Surrogate-model predictions

## tetragonal NbP(001) with an orthorhombic PdSi(101) overlayer
ML-predicted r2SCAN+rVV10 results
work of separation: 3.71 J/m²